crystal, space group, case, functional, remark, result
Sr5AgO6, "C2/m, monoclinic", -, ML-hybrid DFT (HSE06), -, predicted electronic band gap 1.55 eV
rhombohedral Ga3PO7(11-20)/hexagonal InN(10-10) heterojunction, -, -, ML-r2SCAN+rVV10 with HSE06 band edges, -, barrier height for holes going from Ga3PO7 to InN -2.13 eV
Hf2InFe8Ag, Pnma, -, ML-DFT (r2SCAN), -, unscreened plasma frequency 2.87 eV
YPt2 on InGaAs2(001), -, -, ML-r2SCAN with HSE06 band edges, this method failed a lab check, electron barrier height -0.28 eV
Li3Y4Lu2Ag3O12, R3m, -, ML-r2SCAN+rVV10, -, average electron effective mass 0.82 mₑ
tetragonal Ba2ZnN2(001)/SiC(110) (F-43m) stack, -, -, ML-r2SCAN+rVV10, this method failed a lab check, work per unit area to separate the interface into two free surfaces 1.19 J m⁻²
La3SbN, "Cmmm, orthorhombic", -, ML-DFT (r2SCAN), -, ρ(300 K) 91 μΩ·cm
BaSrBe2Zn2O6, "Cc, monoclinic", -, ML-DFT-PBEsol, -, predicted electronic band gap 2.73 eV
TiPt8 on InGaAs2(110), -, -, ML-DFT (r2SCAN), -, interfacial energy γ 0.25 J m⁻²
BiScHfGeSe6, Pmn21, "neutral Ge vacancy, Ge-rich", ML-r2SCAN+rVV10, -, energy of formation 1.30 eV
"InGaAs (In content 12.5%)/InAlAs (In content 43.75%) interface, strained to InAs0.625P0.375 (001)", -, -, ML-HSE06+SOC, this method failed a lab check, barrier height for electrons going from In0.125Ga0.875As to In0.4375Al0.5625As 0.53 eV
Zn2Sn2As3P, "Cc, monoclinic", -, ML-r2SCAN+rVV10, -, enthalpy of formation -0.25 eV per atom
"a-SiO2/(Po,Ra)O_x/a-HfO2 (Po:Ra = 50:50 in the interlayer)", -, -, ML-DFT (r2SCAN), a learned potential made the glass; this method failed a lab check; the HfO2 is largely crystalline, shift in threshold voltage -1.317 V
Ni2P on AlGaN2(000-1), -, -, ML-r2SCAN with HSE06 band edges, this method failed a lab check, electron barrier height 1.68 eV
SnV2O3, P-3m1, (10-14) surface, ML-DFT (r2SCAN), -, specific surface energy 0.70 J m⁻²
Be2HfN2, "Ima2, orthorhombic", -, ML-hybrid DFT (HSE06), -, electronic contribution to the dielectric constant 9.3
Si3P4, "P-43m, cubic", H at an interstitial site, ML-r2SCAN with HSE06 band edges, further charges may be stable, donor level (1+/0) above E_v 0.92 eV
In2O3(0001) (corundum type)/Ta(110) interface, -, -, ML-r2SCAN+rVV10 with HSE06 band edges, -, electron barrier height -0.74 eV
scheelite-type BaWO4(101)/Bi(0001) interface, -, -, ML-r2SCAN+rVV10 with HSE06 band edges, -, electron barrier height 3.30 eV
amorphous Cu oxynitride with 93% N, -, -, ML-r2SCAN with HSE06's shift, a learned potential made the glass; this method failed a lab check, predicted optical band gap (Tauc) 2.10 eV
Sr2Y3Mg, "P-1, triclinic", -, ML-DFT (r2SCAN), -, enthalpy of formation 0.08 eV per atom
ErGa2/CdS(10-10) stack, -, -, ML-DFT (r2SCAN), -, interfacial energy γ -0.61 J m⁻²
NaTl3S2, "Pmc21, orthorhombic", -, ML-r2SCAN+rVV10 and HSE06, -, electronic contribution to the dielectric constant 8.3
ThSr, Cmcm, (001) surface, ML-DFT (r2SCAN), -, vacuum work function 2.87 eV
"a-SiO2/(Gd,Nd)O_x/a-HfO2 (Gd:Nd = 75:25 in the interlayer)", -, -, ML-DFT (r2SCAN), a learned potential made the glass; this method failed a lab check; the HfO2 is largely crystalline, shift in threshold voltage -0.485 V
Sr6P2N, "Fm-3m, cubic", -, ML-DFT (r2SCAN), -, bulk modulus 37.2 GPa
NiIr3Nb3, Pnma, -, ML-DFT (r2SCAN), -, rigidity modulus 96 GPa
Mg2Ag3Al2, "Pmc21, orthorhombic", -, ML-DFT (r2SCAN), -, enthalpy of formation -0.10 eV per atom
copper magnesium tin selenide (Cu2MgSnSe4), "I-4, tetragonal", Al at the Sn position, ML-hybrid DFT (HSE06), further charges may be stable, acceptor level (0/1-) above E_v 0.05 eV
Al2Si2O7, "Pmmm, orthorhombic", -, ML-DFT (r2SCAN), -, rigidity modulus 86 GPa
amorphous TiWNbOx (Ti:W:Nb = 50:31:19), -, -, ML-r2SCAN+rVV10, a learned potential made the glass, ρ 4.70 g cm⁻³
Ba3Hf2Zr2O11, "Cm, monoclinic", "(12-1) facet, from the bulk band edges", ML-hybrid DFT (HSE06), -, valence band maximum below the vacuum level 6.48 eV